Surrogate-model predictions

crystal & functional & remark & result \\
\hline
Cr(110) on B-ended AlB2(0001) (aluminium diboride structure) & estimated r2SCAN+rVV10 & this method has passed no lab check, and failed one on pairs that react & interfacial cleavage energy 4.8 J m-2 \\
NiSi2(111) with a Tb(0001) overlayer & estimated r2SCAN+rVV10 & - & work of separation (WoS) 3.8 J m-2 \\
ZrTe(10-11) with a MnAl(201) overlayer & estimated r2SCAN+rVV10 & - & work of separation (WoS) 2.4 J m-2 \\
P4/mmm MnAl(001) on Fm-3m VN(100) & estimated r2SCAN+rVV10 & - & work of separation (WoS) 4.6 J m-2 \\
YGe3(010) with a Cr5B3(112) overlayer & estimated r2SCAN+rVV10 & - & work of separation (WoS) 3.4 J m-2 \\
AgInO2(01-12) with a Na2PtO2(010) overlayer & estimated r2SCAN+rVV10 & - & work of separation (WoS) 1 J m-2 \\
Sc3InN(110) with a NiSi2(110) overlayer & estimated r2SCAN+rVV10 & - & work of separation (WoS) 2.2 J m-2 \\
RbO(001) with an YP(100) overlayer & estimated r2SCAN+rVV10 & this method failed a lab check: work of separation & work of separation (WoS) 0.3 J m-2 \\
RbAu(110) with a PtP2(110) overlayer & estimated r2SCAN+rVV10 & - & work of separation (WoS) 1.1 J m-2 \\
Pr2O2S(0001) with a HfSiS(001) overlayer & estimated r2SCAN+rVV10 & this method failed a lab check: work of separation & work of separation (WoS) 0.6 J m-2 \\
PbWO4(001) (scheelite type)/Pt3Sn(111) interface & estimated r2SCAN+rVV10 & this method failed a lab check: a work of adhesion's change between two substrates & interfacial cleavage energy 0.7 J m-2 \\
Cs2S(001) with a NiS(11-20) overlayer & estimated r2SCAN+rVV10 & this method failed a lab check: work of separation & work of separation (WoS) 0.6 J m-2 \\
LaGa2(10-11) with a NiAl(110) overlayer & estimated r2SCAN+rVV10 & - & work of separation (WoS) 2.2 J m-2 \\
Ta-terminated Ta2AlC(0001) (211 MAX type)/Cu(111) interface & estimated r2SCAN+rVV10 & this method has passed no lab check, and failed one on pairs that react & interfacial cleavage energy 4.4 J m-2 \\
CoSi(100) with a HfRu(100) overlayer & estimated r2SCAN+rVV10 & - & work of separation (WoS) 4.9 J m-2 \\
BeAl2O4(101) with a CdP2(100) overlayer & estimated r2SCAN+rVV10 & - & work of separation (WoS) 1 J m-2 \\
ZrS3(001) with a Ti3AlN(110) overlayer & estimated r2SCAN+rVV10 & this method failed a lab check: work of separation & work of separation (WoS) 4 J m-2 \\
GeO2(101) (rutile structure)/Ir(111) interface & estimated r2SCAN+rVV10 & this method failed a lab check: a work of adhesion's change between two substrates & interfacial cleavage energy 1.5 J m-2 \\
Pm-3m LaSn3(110) on P-62m Pd2Si(10-10) & estimated r2SCAN+rVV10 & - & work of separation (WoS) 2.4 J m-2 \\
TiRe(111) with an Ag3Sn(100) overlayer & estimated r2SCAN+rVV10 & - & work of separation (WoS) 3.2 J m-2 \\
CaAg(111) with a WC(10-10) overlayer & estimated r2SCAN+rVV10 & - & work of separation (WoS) 2.5 J m-2 \\
ZrIr3(111) with a TaIr3(110) overlayer & estimated r2SCAN+rVV10 & - & work of separation (WoS) 4.9 J m-2 \\
VB(010) with a Ti2AlC(0001) overlayer & estimated r2SCAN+rVV10 & - & work of separation (WoS) 5.4 J m-2 \\
TbHg(100) with an Ir(100) overlayer & estimated r2SCAN+rVV10 & - & work of separation (WoS) 4.8 J m-2 \\